Approximate values: calculated results with some random noise added.

The approximate DFT-HSE06 value of the transition level below conduction band (0/-2) for the (Sr_La + F_O) complex in hexagonal La₂O₃ (P3̄m1) is 0.89 eV.
Approximate DFT-HSE06 transition level below conduction band (0/-1) for a vacancy of O next to a vacancy of Si in Si2N2O (Cmc21): 4.34 eV.
We report the approximate DFT-HSE06 transition level below conduction band (-1/-2) for the (Mg_Si + C_N) complex in β-Si₃N₄ (remark: C_N–Mg_Si can rearrange into a lower defect) as about 2.97 eV.
Using approximate DFT-HSE06, we find that the transition level below conduction band (+2/+1) for Sn on Hf's site next to W on Hf's site in monoclinic HfO2 (P21/c) is about 2.78 eV.
Based on approximate DFT-HSE06, the transition level below conduction band (-1/-2) for Be on Al's site next to Ca on Al's site in wurtzite AlN (P63mc) is estimated at about 3.33 eV.
Within the approximate DFT-HSE06 approximation, the transition level below conduction band (0/-1) for the (Hᵢ + Ti_Al) complex in alpha-Al₂O₃ takes the value about 2.68 eV.
What does approximate DFT-HSE06 give for the transition level below conduction band (0/-1) of the (Ge_Si + Be_Si) complex in 4H-SiC? 3.2 eV.
The approximate DFT-HSE06 result for the transition level below conduction band (+2/+1) of the (V_O + Al_Mg) complex in rock-salt MgO is about 3.2 eV.
For the (N_O + Mg_Hf) complex in ferroelectric orthorhombic HfO₂ (remark: Mg_Hf–N_O(-1) has rearranged away from the named sites; the host may rearrange around Mg_Hf–N_O(-1)), the transition level below conduction band (-1/-3) at the approximate DFT-HSE06 level of theory is 3.86 eV.
Next is the (N_O + Mg_Ga) complex in β-Ga₂O₃ (remark: Mg_Ga–N_O(+1) is lower with its parts further apart; Mg_Ga–N_O(+1) has rearranged away from the named sites; the host may rearrange around Mg_Ga–N_O(+1)), where approximate DFT-HSE06 puts the transition level below conduction band (+3/+1) at 2.93 eV.
The short answer is that the approximate DFT-HSE06 transition level below conduction band (+1/0) for the (Oᵢ + Si_Hf) complex in monoclinic HfO₂ is 4.41 eV.
As for the point defect Li_Al in alpha-Al₂O₃ (R3̄c), the transition level below conduction band (-1/-2) with approximate DFT-HSE06 comes out at 6.55 eV.
This section concerns the point defect N_Si in diamond cubic Si, whose transition level below conduction band (+1/0) in approximate DFT-HSE06 is about 0.7 eV.
